Estimates for ideal, clean interfaces

| compound | functional | remark | work of separation [J/m²] |
|---|---|---|---|
| C15 PrMg$_2$(111) covered by cubic calcium(110) | ML-estimated r2SCAN+rVV10 | - | 1.35 |
| hexagonal vanadium diboride (10$\bar{1}$2) covered by CsCl-type NdCd(110) | ML-estimated r2SCAN+rVV10 | - | 2.96 |
| tetragonal niobium phosphide (101) covered by orthorhombic Ta$_5$B$_6$(010) | ML-estimated r2SCAN+rVV10 | - | 3.92 |
| rock-salt nickel oxide (100) covered by cubic zirconium carbide (100) | ML-estimated r2SCAN+rVV10 | this method failed a lab check: work of separation | 1.33 |
| Fm-3m TaN(100) on R-3 Mo3Te4(10-11) | ML-estimated r2SCAN+rVV10 | - | 1.47 |
| hexagonal niobium nitride (10$\bar{1}$0) covered by orthorhombic Ag$_3$Sn(001) | ML-estimated r2SCAN+rVV10 | - | 1.15 |
| Pm-3m LaZn(111) on Pm-3m MgAg(111) | ML-estimated r2SCAN+rVV10 | - | 2.17 |
| cubic zinc gallate (110) covered by rhombohedral RbSmS$_2$(10$\bar{1}$4) | ML-estimated r2SCAN+rVV10 | - | 0.95 |
| Imm2 Cu2SnTe3(101) on P-3m1 SnS2(0001) | ML-estimated r2SCAN+rVV10 | this method failed a lab check: work of separation | 0.37 |
| β-Ba$_2$TiO$_4$(10$\bar{1}$) covered by cubic MgPd(100) | ML-estimated r2SCAN+rVV10 | this method failed a lab check: work of separation | 1.15 |
| Fd-3m LaRu2(110) on Pm-3m HoTl(110) | ML-estimated r2SCAN+rVV10 | - | 3.1 |
| hexagonal molybdenum mononitride (11$\bar{2}$0) covered by cubic SrPd$_2$(111) | ML-estimated r2SCAN+rVV10 | - | 2.68 |
| rhombohedral HgIn(11$\bar{2}$0) covered by cubic TiRu(100) | ML-estimated r2SCAN+rVV10 | - | 3.17 |
| cubic rubidium hexachloroplatinate (111) covered by fcc copper(111) | ML-estimated r2SCAN+rVV10 | this method failed a lab check: work of separation | 0.84 |
| L12 CuAu$_3$(111) covered by bcc sodium(111) | ML-estimated r2SCAN+rVV10 | - | 1.55 |
| potassium(110)/molybdenum monoboride (110) interface | ML-estimated r2SCAN+rVV10 | this method has passed no lab check, and failed one on pairs that react | 1.24 |
| ilmenite-type calcium stannate (10$\bar{1}$4) covered by cubic strontium titanate (100) | ML-estimated r2SCAN+rVV10 | - | 1.33 |
| orthorhombic red lead (100) covered by cubic TiPtGe(110) | ML-estimated r2SCAN+rVV10 | - | 3.22 |
| tantalum nitride (10$\bar{1}$0) (P$\bar{6}$2m) covered by fcc silver(100) | ML-estimated r2SCAN+rVV10 | - | 2.59 |
| Cm InGa3N4(010) [wurtzite (11-20)] on Pnma CaTiO3(010) | ML-estimated r2SCAN+rVV10 | - | 2.35 |
| hexagonal barium nickelate (11$\bar{2}$0) covered by cubic Ca$_3$SnO(100) | ML-estimated r2SCAN+rVV10 | - | 1.68 |
| Pm-3m VIr3(110) on F-43m BeSe(110) | ML-estimated r2SCAN+rVV10 | this method failed a lab check: work of separation | 2.09 |
| cubic HfRu(100) covered by bcc potassium(100) | ML-estimated r2SCAN+rVV10 | - | 1.22 |
| cerium(001)/V-terminated vanadium aluminum carbide (0001) interface | ML-estimated r2SCAN+rVV10 | this method has passed no lab check, and failed one on pairs that react | 3.28 |